crystal & space group & method & electron band mass [mₑ] \\
\hline
NiGeO3 & C2/m & ML-r²SCAN+U & 0.36 \\
Ho$_{3}$PON$_{4}$ & Cc & ML-r2SCAN meta-GGA & 0.99 \\